Formula	Symmetry	Case	Theory	Remark	Result
ScAg2Sb9	R-3m	-	ML-DFT-r2SCAN	-	plasma frequency 3.91 eV
Ag2CdSiTe4	I-42m	Mn on Si's site	ML-DFT-HSE06	further charges may be stable	transition level above valence band (0/-1) 0.23 eV
triclinic YAgW3S2O5	No. 1	(1-11) surface	ML-DFT-r2SCAN	-	ionization potential 4.40 eV
cubic Mg6MnS8	No. 225	at 300 K	ML-DFT-r2SCAN	-	isotopically pure lattice thermal conductivity 5.9 W/(m K)
cubic Sc4SbTe3	No. 221	-	ML-r2SCAN+rVV10	-	plasma frequency 4.55 eV
trigonal Sr3Ga3Cu14Ni2	No. 156	-	ML-DFT-r2SCAN	-	formation energy -0.09 eV/atom
tetragonal CeCo2Si2	No. 139	(211) surface	ML-DFT-r2SCAN	-	work function 3.70 eV
monoclinic NaLiRuF6	No. 15	-	ML-DFT-r2SCAN	-	hole mass 29.8 m_e